AgMgGaSe₃ (space group #8), indium substitutional on magnesium (In_Mg) by ML-r²SCAN+rVV10 with HSE06 band edges (remark: further charges may be stable) -> transition level above valence band (+1/0) 1.24 eV
Sn2O(CN2) (space group Pccn), O vacancy by ML-HSE06 (remark: further charges may be stable) -> transition level above valence band (+1/0) 0.61 eV